Crystal	Symmetry	Case	Method	Remark	Result
Pb3Zn3WO6(PO4)2	P321	calculated at 300 K	ML-r2SCAN	-	kL (no isotope scattering) 0.7 W/m·K
KCu2Cl4	Fddd	-	ML-r2SCAN+rVV10	-	plasma frequency ωp 1.1 eV
CuZn(110)–rock salt-type CaO(001) interface	-	-	ML-r2SCAN+rVV10	this method failed a lab check	work of separation 0.8 J m⁻²
InAsSb (12.5% Sb)/AlGaSb (68.75% Al) heterojunction, (001) orientation, at the in-plane lattice constant of InP	-	-	ML-HSE06 + SOC	this method failed a lab check	conduction band discontinuity ΔEc (positive if higher in Al0.6875Ga0.3125Sb) 1.1 eV
YZr4N4	I4/m	-	ML-r2SCAN, quasi-harmonic to first order	-	αV/3 at room temperature (r2SCAN) 6 ×10⁻⁶ K⁻¹
Ba3MnMg	P-1	-	ML-r2SCAN	-	plasma frequency ωp 1.4 eV
amorphous Si11Te18Ga22Se49	-	-	ML-r2SCAN+D3	a learned potential made the glass	energy of formation per atom -0.4 eV atom⁻¹
HfMnGa4	Pbam	-	ML-r2SCAN	-	shear modulus μ 61 GPa
amorphous Nb48Bi36Fe16 oxide	-	-	ML-r2SCAN	a learned potential made the glass	total dielectric constant (electronic + ionic) 26
InGaAs (37.5% In)/In0.8125Al0.1875As0.8125Sb0.1875 heterojunction, (001) orientation, at the in-plane lattice constant of Al0.3125Ga0.6875Sb	-	-	ML-HSE06 + SOC	this method failed a lab check	valence band discontinuity ΔEv (positive if higher in In0.375Ga0.625As) 0.1 eV
Ba4Cd2Si3O9	P-1	-	ML-r2SCAN+U+rVV10	without LO-TO splitting	highest Γ-point phonon frequency 990 cm^-1
Y4H7Cl	Pmma	-	ML-r2SCAN, quasi-harmonic to first order	-	αV/3 at room temperature (r2SCAN) 13 ×10⁻⁶ K⁻¹